Machine-learning estimates, not calculations

- bixbyite yttrium oxide, Li in an interstitial position neighboring H in an interstitial position (Li_i–H_i): estimated HSE06 (remark: shallow levels aren't counted) transition level above valence band (+2/0) 3.16 eV